Output of a DFT surrogate for possibly hypothetical materials (not first-principles results)

We ran ML-r2SCAN on SSe3Ti3 (P63/m, #176) and found that its estimated band gap is 0.00 eV.
When AlCa2 (C2/m, #12) is calculated with ML-r2SCAN, the estimated band gap is 0.00 eV.
We ran ML-r2SCAN on Hf3In2O15Rh4 (P-3m1, #164) and found that its estimated band gap is 1.38 eV.
When PtIrGe2 (Pmn21) is calculated with ML-revTPSS, the estimated band gap is 0.00 eV.
We ran ML-r2SCAN on CaHfO6Y2 (P21/c, #14) and found that its estimated band gap is 5.18 eV.
We ran ML-r2SCAN+U on FeMn3O15Pb3Sb3 (Cc, #9) and found that its estimated band gap is 1.51 eV.
We ran ML-r2SCAN+rVV10 on As8Ge7NiSe20 (P3m1, #156) and found that its estimated band gap is 0.36 eV.
When CoIr5Mn4 (Pmmn, #59) is calculated with ML-r2SCAN, the estimated band gap is 0.00 eV.